A fitted model's guesses (not calculations).

Task: estimate the ML-r2SCAN result for tetragonal Nb2Co2Ir intermetallic (P4/mbm, no. 127).
Answer: ε_2 at 0.75 eV excluding the intraband (Drude) term 43.6

Q: What does ML-r2SCAN give for CaScPt (P4/nmm)?
A: The visible transmittance T_vis at a film thickness of 10 nm is 39.3 %.

Q: What does ML-HSE06 give for the As(Rb) defect in monoclinic rubidium potassium gold phosphide (RbKAuP) (P2_1/m, no. 11) (remark: further charges may be stable)?
A: The (0/1+) level's depth below the conduction band minimum is 1.22 eV.

Q: What does ML-r2SCAN give for rhombohedral strontium palladium germanide (Sr3Pd4Ge) (R-3m, no. 166)?
A: The imaginary permittivity ε″ at 633 nm is 11.4.